Formula & Symmetry & Theory & DFT-RPBE CO adsorption energy [eV] \\
\hline
cubic YZrRu4(110) slab & F-43m & ML-RPBE & -2.23 \\